Machine-learning estimates, not calculations

Fm-3m Co(110) on R-3m Bi4Se3(0001) was studied in estimated r²SCAN+rVV10, where its work of separation per unit area equals 1.93 J/m2. Within estimated r²SCAN+rVV10, fcc Co(111) grown on cubic ZnS(111)A (remark: this method failed a lab check: work of separation) is found to have a work of separation per unit area of 1.54 J/m2. cubic TaN(100) grown on ScAl₃(100) was studied in estimated r²SCAN+rVV10, where its work of separation per unit area equals 2.21 J/m2. Within estimated r²SCAN+rVV10, CuSe₂(001) grown on NaHoS₂(10-14) (remark: this method failed a lab check: work of separation) is found to have a work of separation per unit area of 0.54 J/m2. P6/mmm YCu5(10-10) on Pnma NiSi(001) was studied in estimated r²SCAN+rVV10, where its work of separation per unit area equals 3.39 J/m2. Ba₂Nb₅O₉(001) grown on LaRh(111) was studied in estimated r²SCAN+rVV10, where its work of separation per unit area equals 2.09 J/m2. Within estimated r²SCAN+rVV10, TaSb₂(001) grown on RuAl(111) is found to have a work of separation per unit area of 4.52 J/m2. Within estimated r²SCAN+rVV10, Al(001) on top of Sr-ended orthorhombic perovskite-type SrHfO₃(101) (remark: this method failed a lab check: a work of adhesion's change between two substrates) is found to have an interface separation energy of 1.08 J/m2. Within estimated r²SCAN+rVV10, I41/amd Sn(101) on Fm-3m Cu(111) is found to have a work of separation per unit area of 2.09 J/m2. Within estimated r²SCAN+rVV10, HfN(100) grown on TiAl(110) is found to have a work of separation per unit area of 2.19 J/m2. I41md NbP(101) on Fd-3m NdMg2(110) was studied in estimated r²SCAN+rVV10, where its work of separation per unit area equals 2.91 J/m2. Cmcm TiSi2(010) on Fm-3m Co2MnSi(111) was studied in estimated r²SCAN+rVV10, where its work of separation per unit area equals 4.61 J/m2. Within estimated r²SCAN+rVV10, monoclinic MoO₂(10-1) grown on SbI₃(10-11) (remark: this method failed a lab check: work of separation) is found to have a work of separation per unit area of 0.29 J/m2. hexagonal C(0001) grown on TiSi(210) was studied in estimated r²SCAN+rVV10, where its work of separation per unit area equals 0.3 J/m2. Within estimated r²SCAN+rVV10, InP(110) grown on NaHoS₂(10-14) is found to have a work of separation per unit area of 0.54 J/m2. Within estimated r²SCAN+rVV10, Fm-3m Au(110) on Fm-3m Co2MnGe(110) is found to have a work of separation per unit area of 2.89 J/m2. Co₂B(211) grown on K₂PtCl₄(001) was studied in estimated r²SCAN+rVV10 (remark: this method failed a lab check: work of separation), where its work of separation per unit area equals 0.28 J/m2. MoB(001) grown on TiSi₂(010) [Cmcm] was studied in estimated r²SCAN+rVV10, where its work of separation per unit area equals 4.15 J/m2. Within estimated r²SCAN+rVV10, Fm-3m Pd(100) on P63/mmc Ti3Al(20-21) is found to have a work of separation per unit area of 5.65 J/m2. Within estimated r²SCAN+rVV10, Zr₂InN(0001) grown on BiOBr(001) (remark: this method failed a lab check: work of separation) is found to have a work of separation per unit area of 1.12 J/m2. Within estimated r²SCAN+rVV10, Pt(111) grown on BiO₂(11-1) (remark: this method failed a lab check: work of separation) is found to have a work of separation per unit area of 1.45 J/m2. Within estimated r²SCAN+rVV10, K(110) on PbWO4(101) (scheelite structure) (remark: this method failed a lab check: a work of adhesion's change between two substrates) is found to have an interface separation energy of 0.76 J/m2. Within estimated r²SCAN+rVV10, I-42d AgAlTe2(103) on P21/c Ba2Bi2O5(011) is found to have a work of separation per unit area of 0.57 J/m2. LiF(100) grown on MgH₂(110) was studied in estimated r²SCAN+rVV10, where its work of separation per unit area equals 0.55 J/m2.